Assume the ML-estimated Young's modulus of Pd3Ru is 231 GPa.
Assume the ML-estimated Young's modulus of NiTa is 176 GPa.